Rough figures, taken from calculations and perturbed at random.

Next is Al on Ge's site next to C on Ge's site in diamond-cubic Ge (Fd-3m), where approximate HSE06 puts the association energy (isolated defects minus complex) for (Al_Ge–C_Ge) (q = -1) from Al_Ge (q = -1) + C_Ge (q = 0) at 0.89 eV.
Our approximate r²SCAN estimate of the association energy (isolated defects minus complex) for (Mg_Sc–V_O) (q = +1) from Mg_Sc (q = -1) + V_O (q = +2) for the O vacancy adjacent to a Mg-on-Sc substitution in cubic Sc2O3 is about 0.8 eV.
Property: association energy (isolated defects minus complex) for (Se_Si–V_Si) (q = -1) from Se_Si (q = 0) + V_Si (q = -1); system: Se on Si's site next to a vacancy of Si in diamond cubic Si (Fd-3m); approximate r²SCAN value: about 2.21 eV.
According to approximate HSE06, the association energy (isolated defects minus complex) for E_F at midgap for As on N's site next to Ca on Ga's site in wurtzite GaN (P63mc) (remark: As_N–Ca_Ga can rearrange into a lower defect) equals -0.9 eV.
Note on interstitial N next to interstitial N in diamond cubic Si (Fd-3m): association energy (isolated defects minus complex) for (N_i–N_i) (q = 0) from N_i (q = 0) + N_i (q = 0) with approximate HSE06 is 3.86 eV.
Note that the approximate HSE06 association energy (isolated defects minus complex) for E_F at the VBM for a Zr-on-Al substitution adjacent to an Y-on-Al substitution in corundum (Al2O3) is -0.14 eV.
Using approximate r²SCAN, we find that the association energy (isolated defects minus complex) for (Al_In–H_i) (q = +1) from Al_In (q = 0) + H_i (q = +1) for Al on In's site next to interstitial H in bixbyite In2O3 (Ia-3) is -0.01 eV.
The predicted association energy (isolated defects minus complex) for (Si_Ga–V_As) (q = +1) from Si_Ga (q = +1) + V_As (q = +1) + e⁻ for Si on Ga's site next to a vacancy of As in CuAu-I ordered InGaAs2 (P-4m2, an ordered alloy), using approximate HSE06, is about 0.2 eV.
Approximate HSE06 | a N-on-O substitution adjacent to an Al-on-Ga substitution in beta-Ga2O3 (No. 12) | association energy (isolated defects minus complex) for E_F at midgap | 0.17 eV
